BaCaSn (space group F-43m), temperature: 300 by ML-r2SCAN+rVV10 → mean lattice thermal conductivity with one isotope of each element at 300 K by the Boltzmann equation in r2SCAN 3.16 W/(m K)
tetragonal B2AsN (space group No. 112) by ML-r2SCAN → mean lattice thermal conductivity with one isotope of each element at 300 K by the Boltzmann equation in r2SCAN 189 W/(m K)
trigonal TiWMoO6 (space group No. 163), at 300 kelvin by ML-r2SCAN+U → isotopically pure lattice thermal conductivity 8.5 W/(m K)
monoclinic ZrTi2O6 (space group No. 8), at 300 kelvin by ML-r2SCAN → isotopically pure lattice thermal conductivity 2.72 W/(m K)
hexagonal BaPdO3 (space group No. 185), at 300 kelvin by ML-r2SCAN → isotopically pure lattice thermal conductivity 11.8 W/(m K)
rhombohedral PdPbF6 (space group No. 148), at 300 kelvin by ML-r2SCAN → isotopically pure lattice thermal conductivity 1.69 W/(m K)
tetragonal Sr3CaGe2O8 (space group No. 99), at 300 kelvin by ML-r2SCAN+U → isotopically pure lattice thermal conductivity 3.3 W/(m K)
rhombohedral ThZnAsN (space group No. 166), temperature: 300 by ML-r2SCAN → mean lattice thermal conductivity with one isotope of each element at 300 K by the Boltzmann equation in r2SCAN 8.1 W/(m K)
tetragonal ZnHg2CdTe4 (space group No. 121) by ML-r2SCAN+rVV10 → mean lattice thermal conductivity with one isotope of each element at 300 K by the Boltzmann equation in r2SCAN 0.88 W/(m K)
orthorhombic LuMgAlSe4 (space group No. 74), at 300 kelvin by ML-r2SCAN+rVV10 → isotopically pure lattice thermal conductivity 5.6 W/(m K)
triclinic La2MgO4 (space group No. 2), at 300 kelvin by ML-r2SCAN → isotopically pure lattice thermal conductivity 2.24 W/(m K)
trigonal yttrium oxyselenide (space group No. 164), at 300 kelvin by ML-r2SCAN → isotopically pure lattice thermal conductivity 16.0 W/(m K)
Ba3InN3 (space group P21/c), temperature: 300 by ML-r2SCAN → mean lattice thermal conductivity with one isotope of each element at 300 K by the Boltzmann equation in r2SCAN 1.00 W/(m K)
Fr4NpF10 (space group I4/m), at 300 K by ML-r2SCAN+U → isotopically pure lattice thermal conductivity 0.65 W/(m K)
monoclinic neodymium aluminium borate (space group No. 15), at 300 kelvin by ML-r2SCAN → isotopically pure lattice thermal conductivity 7.9 W/(m K)
tetragonal copper iron tin selenide (space group No. 121), at 300 kelvin by ML-r2SCAN → isotopically pure lattice thermal conductivity 6.6 W/(m K)
tetragonal CuGa3P2Se2 (space group No. 115) by ML-r2SCAN → mean lattice thermal conductivity with one isotope of each element at 300 K by the Boltzmann equation in r2SCAN 11.9 W/(m K)
Ti2Be3CdAg4Te10 (space group Cm) by ML-r2SCAN+rVV10 → mean lattice thermal conductivity with one isotope of each element at 300 K by the Boltzmann equation in r2SCAN 1.21 W/(m K)
tetragonal AlAgTe2Pb3S15 (space group No. 129), at 300 kelvin by ML-r2SCAN+rVV10 → isotopically pure lattice thermal conductivity 0.57 W/(m K)
monoclinic Fe2V2O7 (space group No. 15), at 300 kelvin by ML-r2SCAN+U → isotopically pure lattice thermal conductivity 2.27 W/(m K)
monoclinic In3AgP2S4 (space group No. 4), at 300 kelvin by ML-r2SCAN → isotopically pure lattice thermal conductivity 0.94 W/(m K)
monoclinic Y8Ga12Si4P2Cl2O33 (space group No. 11), at 300 kelvin by ML-r2SCAN → isotopically pure lattice thermal conductivity 2.51 W/(m K)
cubic Mg6CrO8 (space group No. 225), at 300 kelvin by ML-r2SCAN+U → isotopically pure lattice thermal conductivity 13.5 W/(m K)
YAu2InO6 (space group P21/c), at 300 K by ML-r2SCAN → isotopically pure lattice thermal conductivity 8.3 W/(m K)